A fitted model's guesses for real and hypothetical materials (not first-principles results):

formula & space group & system & theory & defect formation energy [eV] \\
\hline
Cu2CrS4 & I-42m & neutral Cu vacancy, Cu-rich & ML-r²SCAN & 1.58 \\
Ba$_2$LaCr$_2$TaO$_8$ & #123 & neutral missing O atom (VO), in the oxygen-rich limit & ML-r2SCAN+rVV10 & 5.69 \\
Sc$_5$AsTe$_4$ & #87 & neutral missing Te atom (VTe), in the tellurium-rich limit & ML-r²SCAN & 3.51 \\
SbIrSe & P213 & neutral Se vacancy, Se-rich & ML-r²SCAN & 3.94 \\
Sc$_2$Cu$_2$Sb & #127 & neutral missing Sb atom (VSb), in the antimony-rich limit & ML-r²SCAN & 2.74 \\
CuHgInS$_3$ & #8 & neutral missing Cu atom (VCu), in the copper-rich limit & ML-r²SCAN & 0.65 \\
PdTi$_{39}$N$_{40}$ & #87 & neutral missing N atom (VN), in the nitrogen-rich limit & ML-r²SCAN & 0.52 \\
Sc$_2$PdZn$_3$ & #25 & neutral missing Zn atom (VZn), in the zinc-rich limit & ML-r²SCAN & 1.48 \\
LaPt$_3$Zn$_2$ & #191 & neutral missing Pt atom (VPt), in the platinum-rich limit & ML-GGA-PBEsol & 2.11 \\
LaPdIn$_5$ & #123 & neutral missing In atom (VIn), in the indium-rich limit & ML-GGA-PBEsol & 0.89 \\
AgSr2BiSe & Pbca & neutral Se vacancy, Se-rich & ML-r²SCAN & 4.77 \\
YZr$_5$N$_6$ & #12 & neutral missing N atom (VN), in the nitrogen-rich limit & ML-r²SCAN & 3.71 \\
Y$_2$Al$_2$GaAg & #166 & neutral missing Ag atom (VAg), in the silver-rich limit & ML-r²SCAN & 1.38 \\
Zn2Al2PN5 & Cmc21 & neutral Zn vacancy, Zn-rich & ML-r²SCAN & 4.59 \\
Rh3Pd & Cmcm & neutral Pd vacancy, Pd-rich & ML-r²SCAN & 1.62 \\
NiInAlO$_4$ & #74 & neutral missing O atom (VO), in the oxygen-rich limit & ML-r²SCAN & 4.61 \\
NbFeSn & #51 & neutral missing Sn atom (VSn), in the tin-rich limit & ML-r²SCAN & 2.16 \\
Na$_2$PdSe$_2$ & #71 & neutral missing Se atom (VSe), in the selenium-rich limit & ML-r²SCAN & 2.44 \\
MgGe & #62 & neutral missing Mg atom (VMg), in the magnesium-rich limit & ML-r²SCAN & 0.86 \\
TiRhSi & P-62m & neutral Ti vacancy, Ti-rich & ML-r²SCAN & 2.92 \\
kesterite Ag$_2$ZnSnTe$_4$ & - & neutral missing Te atom (VTe), in the tellurium-rich limit & ML-r²SCAN & 1.66 \\
KAu & #221 & neutral missing Au atom (VAu), in the gold-rich limit & ML-r²SCAN & 0.50 \\
Fe$_3$IrP$_2$ & #31 & neutral missing Ir atom (VIr), in the iridium-rich limit & ML-r²SCAN & 0.75 \\
Nb$_2$CS & #194 & neutral missing Nb atom (VNb), in the niobium-rich limit & ML-r²SCAN & 1.11 \\